Learned estimates of DFT results (not first-principles results):

When orthorhombic MgCu5Al7 [Imm2] is calculated with ML-r²SCAN, the crystal density is 4.70 g/cc.
When tetragonal Sc2Si2PSe [P4mm] is calculated with ML-r²SCAN, the average sound velocity is 4.48 km/s.
We ran ML-r²SCAN+rVV10 on pyrochlore Bi2Ru2O7(111) on a tetragonal Sr4P2O(001) substrate and found that its shortest interatomic distance across the interface is 2.25 angstrom.
We ran ML-r²SCAN on tetragonal BiSr2N2 [I4/mmm] and found that its free-carrier plasma energy without interband screening is 2.86 eV.